Neural-network predictions for possibly hypothetical materials (not calculations).

Crystal	Functional	Remark	Result
amorphous SiO2/HfO2 with an oxide layer of 50% Al and 50% Tl, at 3.6×10¹⁴ cations/cm²	ML-r2SCAN meta-GGA	a learned potential made the glass; this method failed a lab check; the HfO2 is largely crystalline	threshold shift -0.729 V
NbN (100)–monolayer GaTe interface	ML-r²SCAN+rVV10 with HSE06 band edges	this method failed a lab check	electron barrier 0.28 eV